## Si₀.₇₃Ta₀.₂₇O₀.₈₃N₀.₈₇ glass
ML-r2SCAN+rVV10 results
remark: a learned potential made the glass
formation energy relative to the pure elements: -1.94 eV atom⁻¹

## amorphous B64N19Si11O6 at 2.915 g/cm³
ML-r2SCAN+rVV10 results
remark: a learned potential made the glass
formation energy relative to the pure elements: -0.33 eV atom⁻¹